ML estimates for known or invented materials.

Within ML-r2SCAN+U, Co3CrO8 [C2/m, No. 12] is found to have a CBM effective mass of 5.3 m₀.
The (100) surface of Pt3Bi4 [C2/m] was studied in ML-RPBE, where its surface energy γ equals 0.34 J/m^2.
The (110) facet of PrMo4P2 [Cmmm, No. 65] was studied in ML-r²SCAN, where its surface energy γ equals 1.98 J/m^2.
Within ML-r2SCAN+rVV10 with HSE06 band edges, Pd(001) on MgO(110) (rock salt structure) is found to have an electron barrier height of 3.63 eV.
Within ML-r²SCAN, YHfCu3 [C2] is found to have an estimated electronic band gap of 0.00 eV.
Within ML-HSE06 + spin-orbit coupling, the Ga0.5625Al0.4375Sb/GaSb0.8125As0.1875 heterojunction, pseudomorphic on GaSb(110) (remark: this method failed a lab check) is found to have a band offset CBM(second layer) − CBM(first layer) of -0.65 eV.
P vacancy in Al3AsP2 [Cc] (in the growth that favours it most) was studied in ML-r2SCAN+rVV10 with HSE06 band edges (remark: further charges may be stable), where its formation energy with the Fermi level at midgap equals 2.68 eV.
The (001) facet of Mg8Ni2Rh [C2/m, No. 12] was studied in ML-r²SCAN, where its surface energy γ equals 0.89 J/m^2.
Within ML-r2SCAN+rVV10, monoclinic TaSb2(20-1) deposited on cubic SrF2(111), lattice match 2 (remark: this method failed a lab check) is found to have a work of separation W_sep of 0.35 J/m^2.
Within ML-r2SCAN with HSE06 band edges, the TiNi2Ga–ZnO(10-10) interface (remark: this method failed a lab check) is found to have an electron barrier height of -0.24 eV.
Y2PtGa [Fm-3m, No. 225] was studied in ML-r²SCAN, where its rigidity modulus equals 30.9 GPa.
Within ML-r²SCAN, a dilute Sn solute in Ta [Im-3m, No. 229] is found to have an E_sol relative to the pure solute element of -0.36 eV.
Within ML-RPBE, the (010) facet of RhPd5In6 [Cmmm, No. 65] is found to have an E_ads(H) from RPBE of 0.08 eV.
MoIr3 on AlGaSb2(110) was studied in ML-r2SCAN with HSE06 band edges (remark: this method failed a lab check), where its electron barrier height equals 0.38 eV.
Within an ML model of a learned potential, amorphous Si51La49 oxide is found to have a density of 4.50 g cm⁻³.
Within an ML model of the study of adsorption in HSE06 (starting from r2SCAN's structures), the (010) surface of V8Ga2Al [C2/m] is found to have an adsorption energy E_ads of CO calculated with the HSE06 hybrid functional of -2.92 eV.